Estimates, from a fitted model

Columns: ML-estimated band-gap energy [eV]; ML-estimated Debye temperature Θ_D [K]; ML-estimated bulk modulus K [GPa]; ML-estimated melting point [K]; ML-estimated room-temperature thermal conductivity [W/(m K)]
Rb₂SnBr₅.₄₃I₀.₅₇ (space group Fm3̄m) | 2.26 124 12.8 770 0.49
Tm₂GeSeO₄ | 2.96 348 121 1800 2.2
BaCuSb₀.₉Sn₀.₁Se₃ | 1.44 195 34.5 1000 0.56
Cs₄Sb₂PdCl₁₂ | 1.79 148 14.4 750 0.42
BaNa₂Hf₀.₀₈Sn₀.₉₂S₄ | 3.05 231 29.4 1300 1.1
La₀.₀₄Bi₁.₉₆AsS₂ | 0.69 188 42.6 940 0.73
Ni0.9Fe0.1O | 3.72 585 194 1900 13
BaRbPS₄ | 3.94 197 21.2 1200 1.0
CrHo₃O₆ | 3.28 444 169 2600 3.4
P0.98As0.02OsS | 1.39 495 192 1800 19
K₂Ca₀.₇₅Pb₂.₂₅C₃O₉F₂ | 4.29 287 51 1100 0.9
YVSe₂H₀.₁₆O₇.₈₄ (space group Aem2) | 2.68 384 63 1000 1.7
Co3(SO3)3H2O | 4.00 403 53 860 2.5
S₀.₉₅Te₀.₀₅ | 2.40 181 10.3 400 1.4
Zn0.91Mn0.09Ga2Se4 | 2.41 254 47.1 1300 3.3
Zr1.488Ti0.372CuS4 | 0.86 308 90 1500 1.4
Cu₃Se₂Au | 0.93 182 75 1100 0.65
Na₀.₂₃K₀.₇₇AsSe₂ | 1.93 166 17.0 710 0.79
Mo0.98W0.02S2 | 1.87 304 54 1600 80
BaSbO₂F (space group I4/mmm) | 3.53 239 44.3 1200 1.6
K₀.₈₅Cs₀.₁₅CN | 6.19 174 15.2 530 1.4
Ca₁.₂Ba₀.₈Sb₂O₇ | 4.11 484 136 1800 2.2
VTa₂K₃Se₁₁ | 1.17 153 19.1 920 0.70
GdAg₃Se₃ | 1.15 179 55 1300 0.44